Estimated by a model fitted to DFT

{"compound": "argutite (GeO2)", "system": "complex of W at a site normally held by Ge and a single Cu interstitial at nearest-neighbour separation", "method": "ML-predicted HSE06", "binding energy evaluated at mid-gap [eV]": -0.37}
{"compound": "SnO", "space_group": "P4/nmm", "system": "vacancy-mediated Si diffusion, tetragonal, on O's site, paired with a vacancy of O, charge 0", "method": "ML-HSE06", "migration barrier [eV]": 1.88}
{"compound": "fluorite CaF2", "system": "F interstitial immediately neighbouring Se occupying one F site", "method": "ML-predicted HSE06", "remark": "shallow levels aren't counted", "transition level below conduction band (0/-1) [eV]": 4.8}
{"compound": "ZnO", "system": "P_Zn with a neighbouring V_Zn carrying total charge +1, wurtzite", "method": "surrogate HSE06", "kinetic barrier to long-range diffusion [eV]": 2.84}
{"compound": "monoclinic ZrO2", "system": "complex of one Zn atom in place of a host Zr atom and In substituting for Zr at nearest-neighbour separation", "method": "ML-predicted HSE06", "remark": "shallow levels aren't counted", "thermodynamic +2/+1 level above the valence band [eV]": 0.18}
{"compound": "AlAs", "system": "Ta_Al + V_Al complex in the -1 charge state, zinc-blende", "method": "ML-estimated r2SCAN", "diffusion barrier [eV]": 2}
{"compound": "w-AlN", "system": "C-on-Al substitution paired with Si on the Al sublattice at nearest-neighbour distance", "method": "ML-predicted HSE06", "binding energy (positive if they attract) (C_Al(-1) + Si_Al(+1) → C_Al–Si_Al(0)) [eV]": 1.08}
{"compound": "hafnon (HfSiO4)", "system": "Al atom occupying a Si site paired with Ba substituting for Hf", "method": "estimated HSE06", "remark": "shallow levels aren't counted", "transition level below conduction band (-1/-2) [eV]": 5.26}